Machine-learning estimates, not calculations

crystal  method  remark  result
orthorhombic YFeO$_{3}$(110) on top of orthorhombic GdScO$_{3}$(110)  surrogate r2SCAN+rVV10  -  work per unit area to separate the interface into two free surfaces 4 J m⁻²
cubic TbMg(110) on top of triclinic CaGe$_{2}$O$_{5}$(10$\bar{1}$)  surrogate r2SCAN+rVV10  this method failed a lab check: work of separation  work per unit area to separate the interface into two free surfaces 3.5 J m⁻²
Y(0001) on HfN(110) (rock salt structure)  surrogate r2SCAN+rVV10  this method has passed no lab check, and failed one on pairs that react  reversible work per unit area to separate the interface into two free surfaces 3.6 J m⁻²
cubic Ir(100) on top of rhombohedral MoS$_{2}$(0001)  surrogate r2SCAN+rVV10  this method failed a lab check: work of separation  work per unit area to separate the interface into two free surfaces 1.9 J m⁻²
cubic LuMg(111) on top of orthorhombic RuB$_{2}$(100)  surrogate r2SCAN+rVV10  -  work per unit area to separate the interface into two free surfaces 3.8 J m⁻²
cubic Fe(110) on top of orthorhombic TaB(010)  surrogate r2SCAN+rVV10  -  work per unit area to separate the interface into two free surfaces 5.8 J m⁻²
cubic Rb$_{2}$O(110) on top of hexagonal WS$_{2}$(0001)  surrogate r2SCAN+rVV10  -  work per unit area to separate the interface into two free surfaces 0.5 J m⁻²
orthorhombic Cu$_{3}$Sn(100) on top of hexagonal BaAgSb(0001)  surrogate r2SCAN+rVV10  this method failed a lab check: work of separation  work per unit area to separate the interface into two free surfaces 0.8 J m⁻²
P4/mmm NbIr(100) on P63/mcm Ti5Si3(10-11)  surrogate r2SCAN+rVV10  -  work per unit area to separate the interface into two free surfaces 5.3 J m⁻²
hexagonal Ti$_{2}$InN(0001) on top of rhombohedral Ti$_{8}$C$_{5}$(0001)  surrogate r2SCAN+rVV10  -  work per unit area to separate the interface into two free surfaces 5.7 J m⁻²
cubic Mo$_{3}$Si(110) on top of tetragonal W$_{5}$Si$_{3}$(110)  surrogate r2SCAN+rVV10  -  work per unit area to separate the interface into two free surfaces 5.3 J m⁻²
cubic CdTe(100) on top of cubic ScPdSb(110)  surrogate r2SCAN+rVV10  -  work per unit area to separate the interface into two free surfaces 1.2 J m⁻²
rhombohedral CuGaO$_{2}$(01$\bar{1}$2) on top of cubic Ca$_{3}$SnO(110)  surrogate r2SCAN+rVV10  -  work per unit area to separate the interface into two free surfaces 1.1 J m⁻²
Al(111) on Mo$_{2}$C(110)  surrogate r2SCAN+rVV10  this method has passed no lab check, and failed one on pairs that react  reversible work per unit area to separate the interface into two free surfaces 3.8 J m⁻²
W(111) [Im$\bar{3}$m] on top of hexagonal MgB$_{2}$(10$\bar{1}$1)  surrogate r2SCAN+rVV10  -  work per unit area to separate the interface into two free surfaces 3.5 J m⁻²
cubic YRh$_{2}$(100) on top of tetragonal MnGa(001)  surrogate r2SCAN+rVV10  -  work per unit area to separate the interface into two free surfaces 3.8 J m⁻²